Surrogate-model predictions

- diamond cubic elemental silicon (space group Fd3̄m), beryllium–gallium complex (Beᵢ–Ga_{Si}): ML-predicted HSE06 hybrid DFT binding energy Eb (positive means attraction) for (Ga_{Si}-Beᵢ)[−] formed from Ga_{Si}[−] + Beᵢ[0] 0.15 eV
- zinc-blende gallium(III) arsenide, fluorine–phosphorus complex (Fᵢ–P_{As}): ML-HSE06 hybrid DFT binding energy Eb (positive means attraction) for n-type limit, EF = Ec 0.12 eV
- beta-gallia (space group C2/m), lanthanum–indium complex (La_{Ga}–In_{Ga}): estimated HSE06 hybrid DFT binding energy Eb (positive means attraction) for (In_{Ga}-La_{Ga})[+] formed from In_{Ga}[0] + La_{Ga}[+] 0.01 eV
- wurtzite aluminium nitride, vacancy–manganese complex (V_{N}–Mn_{Al}): estimated HSE06 hybrid DFT binding energy Eb (positive means attraction) for (Mn_{Al}-V_{N})[3+] formed from Mn_{Al}[+] + V_{N}[2+] 0.35 eV
- hafnium zirconate (HfZrO₄) (space group Pc), zinc–scandium complex (Zn_{Zr}–Sc_{Hf}), compositionally ordered alloy: ML-estimated HSE06 hybrid DFT binding energy Eb (positive means attraction) for (Sc_{Hf}-Zn_{Zr})[+] formed from Sc_{Hf}[0] + Zn_{Zr}[+] 0.8 eV
- calcium difluoride (CaF₂) (space group Fm3̄m), titanium–boron complex (Ti_{Ca}–B_{Ca}): estimated HSE06 hybrid DFT (remark: shallow levels aren't counted) (+/−) thermodynamic transition level above the valence band edge 7.51 eV
- WS2 (space group P63/mmc), Cl migration by the interstitial mechanism, bulk 2H, charge +1: surrogate r2SCAN meta-GGA migration barrier 0.86 eV
- zinc-blende ZnSe (space group F4̄3m), fluorine–beryllium complex (Fᵢ–Be_{Zn}): ML-predicted HSE06 hybrid DFT (remark: shallow levels aren't counted) (0/−) thermodynamic transition level above the valence band edge 0.41 eV